Neural-network predictions for real and hypothetical materials:

GeMgSe4Zn (I-4) by ML-r2SCAN+rVV10 -> effective mass (holes) 0.95 m₀
C12H10FN3O (P2_1) by ML-r2SCAN+rVV10, averaged at 300 K -> ⟨m_h*⟩ 8.8 m₀
Fr2S3Ti (Cmcm) by ML-r2SCAN+rVV10 -> effective mass (holes) 0.88 m₀
KCrTeSe (F-43m) by ML-r2SCAN+rVV10 -> effective mass (holes) 1.02 m₀